# Predictions of a model fitted to DFT for possibly hypothetical materials (not calculations)

Sb(01-12)/1L-GeS by ML-r2SCAN+rVV10 with HSE06 band edges (remark: this method failed a lab check) → electron barrier 1.14 eV
Hf3VZn2 in P-3m1, #164 by ML-r2SCAN → phonon-limited resistivity at 300 K 95 μΩ cm
amorphous Hf79Si14Zr7 oxynitride with 50% N by ML-r2SCAN+rVV10 (remark: a learned potential made the glass) → Young's modulus 161 GPa
SnV2O6 in Amm2 by ML-HSE06, on the structure from r2SCAN+U → electronic permittivity 5.95
Gd6WO12(0001) slab in R-3, #148 by ML-r2SCAN+rVV10 → ionization energy 5.93 eV
monolayer SnSe on Cu(100) by ML-r2SCAN+rVV10 with HSE06 band edges (remark: this method failed a lab check) → electron barrier 0.57 eV
La4Fe2Sn5(10-1) slab in C2/m, #12 by ML-r2SCAN → surface energy 0.80 J/m2
film of Zr3In on 6H-SiC(0001) by ML-r2SCAN → interface energy 0.52 J/m²
ZrTiGa in Imma, #74 by ML-r2SCAN → plasma frequency 2.89 eV
YVO3 in Pnma, #62, Va_Y migration, ion charge: 3, path: the easiest by ML-r2SCAN+U on a learned potential's paths → migration barrier 2.76 eV
CsGa2Te3PS2 in R3m, #160 by ML-r2SCAN → electronic permittivity by r2SCAN 6.29
Zn2PtPTe4 in I-4, #82 by ML-QSGW → estimated band gap 0.43 eV
SrGa2Ge2O8 in P21/c, #14 by ML-r2SCAN (remark: without LO-TO splitting) → highest zone-center phonon frequency 904 cm-1
LaYZn2Ga2 in P3m1, neutral Zn vacancy, Zn-rich by ML-r2SCAN → formation energy 1.57 eV
Y6Al2Cu3Ge7 in R3 by ML-HSE06 → estimated band gap 0.00 eV
CsPaAt6(10-11) slab in R-3m, #166 by ML-r2SCAN → ionization energy 5.76 eV